Machine-learning estimates, not calculations

Q: What does ML-estimated r2SCAN give for migration of interstitial gallium in SiO2 in P3221 (α-quartz, charge +3)?
A: The energy barrier for diffusion (excluding formation) is 0.18 eV.